| Crystal | Symmetry | Case | Method | Remark | Result |
|---|---|---|---|---|---|
| 47.3SnO$_2$-34.3ZnO-9.5In$_2$O$_3$-8.9Ga$_2$O$_3$ glass (mol%) | - | - | ML-r²SCAN+rVV10 | a learned potential made the glass | density ρ 6.3 g/cc |
| K3AlS3 | P21/c | - | ML-r²SCAN | - | shear modulus G 9 GPa |
| Ac$_4$P$_3$Se(1 3 1) surface | #65 | - | ML-optB86b-vdW | - | WF 2.7 eV |
| Sr$_2$La$_4$N$_4$Cl$_2$F | #164 | - | ML-r²SCAN+rVV10 | - | bare plasma frequency ω$_{pl}$ 2.1 eV |
| Sr$_2$Ge$_2$Sb$_2$OF$_2$ | #139 | neutral vacant O site, O-rich chemical potentials | ML-r²SCAN | - | E$_{form}$ 4.8 eV |
| Pt(100) [Fm-3m]/Bi$_2$O$_2$Te(101) [I4/mmm] | - | - | ML-r²SCAN+rVV10 with HSE06 band edges | this method failed a lab check | n-type barrier height -0.3 eV |
| crystalline Ru$_3$Ti/a-Al$_2$O$_3$ gate stack | - | - | ML-r²SCAN | a learned potential made the glass | unrelaxed work of separation 2.6 J m-2 |
| Pm-3m TmIn3(100) on C2/c Nb2O5(100) | - | - | ML-r²SCAN+rVV10 with HSE06 band edges | this method failed a lab check; 4f levels left out | n-type barrier height 0.2 eV |
| Pt$_3$Ge | #63 | - | ML-r²SCAN | - | shear modulus G 43 GPa |
| Sc$_3$NiPd$_2$ | #164 | - | ML-r²SCAN | - | shear modulus G 41 GPa |
| Si$_6$AlO(21-31) surface | #148 | - | ML-r²SCAN | - | WF 4.7 eV |
| C$_{11}$H$_{11}$BrN$_4$O$_2$ | #9 | - | ML-r²SCAN+rVV10 | - | conduction-band effective mass 8 m₀ |
| junction between CdS and In$_{0.75}$Al$_{0.25}$As$_{0.625}$P$_{0.375}$, coherently strained to (110)-oriented InP | - | - | ML-HSE06 + SOC | this method failed a lab check | ΔE$_c$ (In$_{0.75}$Al$_{0.25}$As$_{0.625}$P$_{0.375}$ relative to CdS) 0.3 eV |
| BaS2O6 | Pnnm | - | ML-HSE | - | estimated electronic band gap 6.5 eV |
| Rh$_8$Zn$_2$Sb(0 0 1) surface | #12 | - | ML-r²SCAN | - | r2SCAN-calculated adsorption energy E$_{ads}$ for NH$_3$ -0.8 eV |
| Ti$_7$Ta$_5$C$_9$(2 0 -1) surface | #8 | - | ML-RPBE | - | RPBE ΔE$_{ads}$(*H) -0.8 eV |
| 77SiO$_2$·23PbO glass | - | - | ML-r²SCAN with HSE06's shift | a learned potential made the glass; this method failed a lab check | estimated optical band gap E$_g$ from the Tauc plot 4.7 eV |
| Ag$_{13}$Cd$_3$(1 3 1) surface | #38 | - | ML-r²SCAN | - | E$_{ad}$ of H using r²SCAN 0.1 eV |
| Li$_2$MnZr$_2$Se$_6$ | #12 | - | ML-r²SCAN+rVV10 | - | conduction-band effective mass 0.7 m₀ |
| Ta3NbTe6Se2 | Immm | - | ML-r²SCAN | - | room-temperature resistivity 167 μΩ·cm |
| Li$_2$AgSiO$_4$ | #121 | - | ML-HSE06 with spin-orbit coupling where it matters, over all directions | - | conduction-band effective mass 3 m₀ |
| cordierite (Mg$_2$Al$_4$Si$_5$O$_{18}$) | - | Cl dopant on an O site, in the growth limit that most favours this defect | ML-r²SCAN with HSE06 band edges | further charges may be stable | formation energy with the Fermi level at midgap 1.3 eV |
| Cu(110)/single-layer GeS | - | - | ML-r²SCAN+rVV10 | - | unrelaxed work of separation W$_{sep}$ 1.7 J m-2 |
| Na7Y2Mo4CN8 | P-4 | neutral N vacancy, N-rich | ML-r²SCAN | - | E$_{form}$ 2.9 eV |